Machine-learning estimates, not calculations

monoclinic HfO2 [P21/c], Cu at an interstitial site immediately neighbouring the Be_Hf substitutional defect by ML-HSE06 (remark: shallow levels aren't counted) => transition level above valence band (-1/-3) 5.4 eV
α-Al2O3, C on Al's site next to interstitial Li by ML-estimated HSE06 (remark: shallow levels aren't counted) => ε(+2/0) − E_V 4.32 eV
4H-SiC, Au on C's site next to Mg on C's site by surrogate HSE06 => fixed-charge binding energy for Au_C(+1) + Mg_C(+2) → Au_C–Mg_C(+3) 0.87 eV
ZrO2, S interstitial in charge state -2, tetragonal by surrogate r2SCAN => long-range migration barrier 1.26 eV